Surrogate-model predictions for real and hypothetical materials (not first-principles results).

(1 1 0)-oriented Gd2ZrO5 surface [Cmcm, No. 63], from the bulk band edges
functional: ML-r2SCAN
ionization energy: 5.9 eV

(0 0 1)-oriented SrSO4 surface [Pnma, No. 62], from the bulk band edges
functional: ML-HSE06
ionization energy: 8.7 eV

(1 0 0)-oriented Sr4Hf3S10 surface [I4/mmm, No. 139], from the bulk band edges
functional: ML-r2SCAN+rVV10
ionization energy: 5.0 eV

In12Sn5Te12 [I-43m], (110) surface, from the bulk band edges
functional: ML-r2SCAN+rVV10
ionization energy: 5.0 eV